Learned estimates of DFT results for materials that may not exist:

We ran ML-r²SCAN on CuP2O6 (C2/c) and found that its hydrostatic pressure coefficient of the energy gap is -12 meV/GPa.

When cubic MgAg(110)/orthorhombic TiGe2(111) is calculated with ML-r2SCAN+rVV10, the contact potential difference Φ(MgAg) − Φ(TiGe2) is -0.31 eV.

We ran ML-r²SCAN on monoclinic Ca3Ce7Al3Sn4 (No. 12) and found that its mean sound velocity vm is 2.48 km s⁻¹.

We ran ML-r²SCAN on tetragonal Sc8In (No. 139) and found that its root mean square (RMS) electron velocity on the Fermi surface is 1.82 ×10⁵ m/s.

We ran ML-HSE06 on CuBTeS (I212121) and found that its estimated band gap including spin-orbit coupling is 1.65 eV.

When monoclinic GdFeGe2O7 (No. 5) is calculated with ML-r²SCAN, the atomization energy per atom is 5.56 eV/atom.

When trigonal Ca3Pd3Al (No. 164) is calculated with ML-r²SCAN, the lowest Drude plasma frequency is 3.21 eV.

When Sc2RuZnCo (P4/mmm) is calculated with ML-r²SCAN, the minimum unscreened plasma energy over polarizations is 3.60 eV.

We ran ML-r2SCAN+rVV10 on triclinic VY12S11O54 (No. 1) and found that its magnetisation μ0M is 0.013 T.

When tetragonal Ca2Pr2MgAl7Si4 (No. 99) is calculated with ML-r²SCAN, the root mean square (RMS) electron velocity on the Fermi surface is 5.07 ×10⁵ m/s.

When orthorhombic ordered Ba0.4Ca0.6Al5Zn7 (No. 65) is calculated with ML-r²SCAN, the imaginary part of the dielectric constant due to interband transitions at 1.5 eV is 46.4.

We ran ML-r²SCAN on Co2GeS4 (Fd-3m) and found that its B/G is 3.31.

When SmNb2O6 (P-1) is calculated with ML-r²SCAN (remark: 4f levels left out), the estimated V(∂Eg^dir/∂V) is 1.61 eV.

We ran ML-r²SCAN on Cd2LaSbO6 (P21/c) (at 300 K) and found that its ω at 50% κph accumulation is 46.2 cm^-1.

When rhombohedral Sr3Bi2Se2S4 (No. 166) is calculated with ML-r2SCAN+rVV10, the ab-plane hole mass is 0.72 m_e.

We ran ML-r²SCAN on La10Zn9Si20Ni6Ag5 (P31m) and found that its luminous transmittance T_lum for a 10 nm thin film is 23.4 %.